# Predictions of a model fitted to DFT for known or invented materials (not simulated directly)

[ML-r2SCAN+rVV10 with HSE06 band edges] C2/m As2Te3(100) on I4/mmm Bi2O2Se(112): hole barrier from As2Te3 into Bi2O2Se = 0.3 eV
[ML-r2SCAN+rVV10 with HSE06 band edges] SrTiO3(100) [Pm-3m]/Te2SO7(010) [Pmn21] heterostructure: hole barrier from SrTiO3 into Te2SO7 = 3.2 eV
[ML-r2SCAN+rVV10 with HSE06 band edges] Fm-3m NaF(100) on Imm2 SrSi6N8(100): hole barrier from NaF into SrSi6N8 = -4.0 eV
[ML-r2SCAN+rVV10 with HSE06 band edges] Fm-3m Mg2Ge(110) on I-42d ZnCN2(110): hole barrier from Mg2Ge into ZnCN2 = 2.8 eV
[ML-r2SCAN+rVV10 with HSE06 band edges] Sc2Te3(001) [Fddd]/Si2CN4(100) [Aea2] heterostructure: hole barrier from Sc2Te3 into Si2CN4 = 2.4 eV
[ML-r2SCAN+rVV10 with HSE06 band edges] AuI(001) [P42/ncm]/InGaAs2(001) [P-4m2] [zincblende (100)] heterostructure: hole barrier from AuI into InGaAs2 = -0.9 eV
[ML-r2SCAN+rVV10 with HSE06 band edges] ZrS2(0001) [P-3m1]/Sb2AsS2(20-1) [C2/m] heterostructure: hole barrier from ZrS2 into Sb2AsS2 = -1.4 eV
[ML-r2SCAN+rVV10 with HSE06 band edges] P4mm BaTiO3(110) on R-3 CaMgC2O6(10-14): hole barrier from BaTiO3 into CaMgC2O6 = 0.8 eV
[ML-r2SCAN+rVV10 with HSE06 band edges] SnTe(100) [Fm-3m]/BaSi2O5(100) [Pnma] heterostructure: hole barrier from SnTe into BaSi2O5 = 3.5 eV
[ML-r2SCAN+rVV10 with HSE06 band edges] C2/c YNbO4(010) on Cmcm Al2TiO5(010): hole barrier from YNbO4 into Al2TiO5 = -0.1 eV
[ML-r2SCAN+rVV10 with HSE06 band edges] As2Se3(010) [P21/c]/LaSF(101) [P4/nmm] heterostructure, lattice match 3: hole barrier from As2Se3 into LaSF = 0.7 eV
[ML-r2SCAN+rVV10 with HSE06 band edges] La4Ti3O12(10-14) [R-3]/Ba3V2O8(01-12) [R-3m] heterostructure: hole barrier from La4Ti3O12 into Ba3V2O8 = 0.8 eV
[ML-r2SCAN+rVV10 with HSE06 band edges] In4Se3(100) [Pnnm]/SiS2(100) [Ibam] heterostructure: hole barrier from In4Se3 into SiS2 = 2.3 eV
[ML-r2SCAN+rVV10 with HSE06 band edges] SrCl2(111) [Fm-3m]/V2O5(001) [P21/m] heterostructure: hole barrier from SrCl2 into V2O5 = 1.7 eV
[ML-r2SCAN+rVV10 with HSE06 band edges] MgGeN2(010) [Pna21]/Ta3N5(001) [Cmcm] heterostructure: hole barrier from MgGeN2 into Ta3N5 = -0.4 eV
[ML-r2SCAN+rVV10 with HSE06 band edges] ZrO2(100) [Pca21]/Cu2CdGeTe4(001) [I-42m] heterostructure: hole barrier from ZrO2 into Cu2CdGeTe4 = -3.7 eV